Compound & Symmetry & Theory & Formation energy from the elements [eV/atom] \\
\hline
tetragonal Th$_{3}$MnO$_{8}$ & P$\bar{4}$m2 & ML-r2SCAN+U & -3.53 \\
trigonal Pd$_{2}$Sb$_{3}$Te & P$\bar{3}$m1 & ML-r2SCAN+rVV10 & -0.28 \\